Rough figures, taken from calculations and perturbed at random.

The value we adopt for the approximate PBE0 (+/0) defect level above the top of the valence band of H at an interstitial site next to an Al-for-Hf substitution (H(i)–Al(Hf)) in ferroelectric orthorhombic HfO2 is 1.06 eV.
[approximate r²SCAN+rVV10] The work of separation W_sep for Ir(001) on Zr-ended SrZrO3(101) (orthorhombic perovskite structure) (remark: this method failed a lab check: a work of adhesion's change between two substrates) is 2.11 J/m².
The approximate r2SCAN prediction for the E_seg (relative to bulk In0.5Ga0.5As) of P replacing As at the interface between In0.5Al0.5As and the In0.5Ga0.5As(001) substrate (impurity sheet density 1.44×10¹⁴ cm⁻²) is -0.1 eV.
In the approximate r2SCAN description of the Sb-on-As or Sb-on-P substitutional defect at the interface of In0.5Ga0.5As on (001) InP (impurity sheet density 0.72×10¹⁴ cm⁻²), the shift of the VBO and CBO (In0.5Ga0.5As − InP) is 0.01 eV.
Within the approximate r2SCAN approximation, the E_seg (relative to bulk In0.5Ga0.5P) for the C-on-As or C-on-P substitutional defect at the interface of In0.5Ga0.5P on (001) GaAs (impurity sheet density 1.56×10¹⁴ cm⁻²) takes the value -0.16 eV.
With approximate HSE06, the metastable (-/2-) defect level below the bottom of the conduction band for a Sr-for-Hf substitution next to a Sc-for-Hf substitution (Sr(Hf)–Sc(Hf)) in monoclinic HfO2 (P21/c, no. 14) (remark: the host may rearrange around Sc_Hf–Sr_Hf(-1)) is about 4.0 eV.
For a Li-for-Zn substitution next to a Cl-for-O substitution (Li(Zn)–Cl(O)) in zincite (ZnO), the lowest energy found at a separation of 3.23 Å relative to the nearest-neighbor pair (charge state 0) at the approximate r2SCAN level of theory is about 0.54 eV.
Question: For P in place of As at the interface of In0.25Ga0.75As on GaAs(001) (1.56×10¹⁴ per cm²), what is the energy difference ΔE (As site in the bulk-like region of In0.25Ga0.75As minus main interfacial site) in approximate r2SCAN? Answer: 0.0 eV.
The short answer is that the approximate HSE06 metastable (-/2-) defect level below the bottom of the conduction band for a C-for-Al substitution next to a C-for-Al substitution (C(Al)–C(Al)) in alpha-Al2O3 (R-3c, no. 167) is about 3.6 eV.
